Machine-learning estimates, not calculations

calcium magnesium nitride (0001)/silicon carbide (111)B (F-43m) junction by ML-predicted r2SCAN+rVV10 → work of separation 2.69 J/m^2
niobium(110)/potassium sulfate (001) junction by ML-predicted r2SCAN+rVV10 (remark: this method failed a lab check: work of separation) → work of separation 0.48 J/m^2
Immm Na2PtO2(011) on R-3 MgPdF6(01-12) by ML-predicted r2SCAN+rVV10 → work of separation 1.6 J/m^2
MgAu(110)/cubic cadmium sulfide (100) junction by ML-predicted r2SCAN+rVV10 (remark: this method failed a lab check: work of separation) → work of separation 1.23 J/m^2
P42/mnm MoO2(101) on F-43m ZnSe(110) by ML-predicted r2SCAN+rVV10 (remark: this method failed a lab check: work of separation) → work of separation 0.76 J/m^2
sodium(110)/magnesium silicon nitride (100) (β-NaFeO2 type) by ML-predicted r2SCAN+rVV10 (remark: this method failed its lab check) → work of separation 1.06 J/m^2
P63/mmc Re(0001) on I4/m Nb4N5(100) by ML-predicted r2SCAN+rVV10 → work of separation 2.97 J/m^2
BaMoO3(100)/rhodium(100) junction by ML-predicted r2SCAN+rVV10 → work of separation 2.75 J/m^2
ruthenium(10-10)/strontium orthotitanate (001) junction by ML-predicted r2SCAN+rVV10 (remark: this method failed a lab check: work of separation) → work of separation 1.34 J/m^2
tungsten carbide (10-11)/RbNdSe2(0001) junction by ML-predicted r2SCAN+rVV10 (remark: this method failed a lab check: work of separation) → work of separation 0.38 J/m^2
platinum manganese (001)/orthorhombic calcium stannate (010) junction by ML-predicted r2SCAN+rVV10 (remark: this method failed a lab check: work of separation) → work of separation 2.46 J/m^2
V3B4(001)/lanthanum monotelluride (100) junction by ML-predicted r2SCAN+rVV10 → work of separation 2.22 J/m^2